Neural-network predictions for materials that may not exist (not first-principles results).

Q: What does ML-HSE06 hybrid DFT give for hexagonal LaHPo in P$\bar{6}$m2?
A: The estimated E$_{g}$ is 2.3 eV.

Q: What does ML-DD-RSH-CAM with spin-orbit coupling give for rhombohedral Na$_{4}$Sc$_{3}$AlS$_{8}$ in R$\bar{3}$m?
A: The estimated E$_{g}$ is 3.1 eV.

Task: estimate the ML-HSE06 hybrid DFT result for BaZnCd2H4F4 in P-1.
Answer: estimated E$_{g}$ 3.8 eV

Q: What does ML-HSE06 hybrid DFT give for Fe3PdS8 in R-3?
A: The estimated E$_{g}$ is 0.1 eV.